# ML estimates for possibly hypothetical materials

ML-r2SCAN meta-GGA run on CdBrF [#11] finished: static εr = 7.7
ML-PBEsol+U run on PrWO4 [#15] finished: static εr = 21.1